crystal, space group, method, CB spin-splitting coefficient α [eV Å]
monoclinic La2RaF8, "C2/m, No. 12", ML-r²SCAN + spin-orbit coupling, 0.0000
monoclinic AlPoS, "P21/c, No. 14", ML-r²SCAN + spin-orbit coupling, 0.0000
monoclinic Cu2Si2HgGeSe5S3, "Cm, No. 8", ML-r²SCAN + spin-orbit coupling, 0.2087
orthorhombic IrICl2, "Ibam, No. 72", ML-r²SCAN + spin-orbit coupling, 0.0000
monoclinic TaLuRa2O6, "P21/c, No. 14", ML-r²SCAN + spin-orbit coupling, 0.0000
triclinic Au9Ag2Ga2Sc6Rb3S19, "P-1, No. 2", ML-r²SCAN + spin-orbit coupling, 0.0000
YNb3O9, P21/m, ML-r²SCAN + spin-orbit coupling, 0.0000
Cs6Sr15Sn6As20, I-4, ML-r²SCAN + spin-orbit coupling, 0.0810
triclinic Mg2Li2Na4BaP16, "P-1, No. 2", ML-r²SCAN + spin-orbit coupling, 0.0000
cubic Sr4As2Te, "Fd-3m, No. 227", ML-r²SCAN + spin-orbit coupling, 0.0000
orthorhombic Ti3Ba2O8, "Pmmn, No. 59", ML-r²SCAN + spin-orbit coupling, 0.0000
hexagonal Sr3BO3P, "P63/mmc, No. 194", ML-r²SCAN + spin-orbit coupling, 0.0000
monoclinic AcSc2Tl3Te6, "C2, No. 5", ML-r²SCAN + spin-orbit coupling, 0.2135
C12H8Cl5NO, P-1, ML-r²SCAN + spin-orbit coupling, 0.0000
Zr3GeO8, P-43m, ML-r²SCAN + spin-orbit coupling, 0.0570
hexagonal Mg3Ca10Sr5O18, "P-6m2, No. 187", ML-r²SCAN + spin-orbit coupling, 0.0005
orthorhombic Bi3YO4Cl4, "Amm2, No. 38", ML-r²SCAN + spin-orbit coupling, 0.5930
tetragonal Ba4OF6, "P42/nmc, No. 137", ML-r²SCAN + spin-orbit coupling, 0.0000
tetragonal AgLi4Na3Br3Cl5, "I4/mmm, No. 139", ML-r²SCAN + spin-orbit coupling, 0.0000
triclinic Tl7FrSe4IBr7Cl16, "P-1, No. 2", ML-r²SCAN + spin-orbit coupling, 0.0000
monoclinic LiCTeO3F3, "P21/c, No. 14", ML-r²SCAN + spin-orbit coupling, 0.0000
triclinic Zn8P4Br6, "P-1, No. 2", ML-r²SCAN + spin-orbit coupling, 0.0000
trigonal Al2EuF9, "P-3m1, No. 164", ML-r²SCAN + spin-orbit coupling, 0.0000
triclinic ZrCaS3I2Br, "P1, No. 1", ML-r²SCAN + spin-orbit coupling, 0.0959
tetragonal Mo2LuLiO8, "I-4, No. 82", ML-r²SCAN + spin-orbit coupling, 0.0616
Ac7Sm7P2Br24, Cm, ML-r²SCAN + spin-orbit coupling, 0.0947
monoclinic CeRb2Li2S4, "C2/m, No. 12", ML-r²SCAN + spin-orbit coupling, 0.0000
Sr(NH3)2Se2, P-1, ML-r²SCAN + spin-orbit coupling, 0.0000
CaAgRuF6, P42nm, ML-r²SCAN + spin-orbit coupling, 0.0642
orthorhombic ScK3Sb2, "Ibam, No. 72", ML-r²SCAN + spin-orbit coupling, 0.0000
LiBiS2, R-3m, ML-r²SCAN + spin-orbit coupling, 0.0000
triclinic LiTe3Br, "P-1, No. 2", ML-r²SCAN + spin-orbit coupling, 0.0000